A fitted model's guesses for real and hypothetical materials:

ML-r2SCAN run on LiIrTl2 (Fm-3m) finished: bulk modulus B = 89 GPa
ML-r2SCAN run on Mn3Pd3Au2 (Pmmm) finished: Drude plasma frequency = 3.9 eV
ML-r2SCAN+rVV10 run on amorphous Te-Zn-Sb (16 at.% Zn and 15 at.% Sb, balance Te) (remark: a learned potential made the glass) finished: energy of formation ΔE_f = -0.1 eV/atom
ML-r2SCAN+rVV10 run on single-layer WSSe (Se side down) on a NbSe2 electrode finished: rigid work of separation = 0.3 J/m²
ML-r2SCAN run on Sr6Hf2Sn3Se2S13 (Pbca), at 300 K finished: κ_L (isotopically pure) = 0.8 W/mK
ML-r2SCAN+D3 run on amorphous As-Te-Ge-Ga (28 at.% Te, 14 at.% Ge and 3 at.% Ga, balance As) (remark: a learned potential made the glass) finished: per-atom formation energy = 0.1 eV/atom
ML-r2SCAN run on Er8Ni2Ir5Pt4Rh15 (P4mm) finished: Drude plasma frequency = 3.7 eV
ML-r2SCAN run on gallium in palladium at 800 K finished: intergranular segregation free energy = -0.2 eV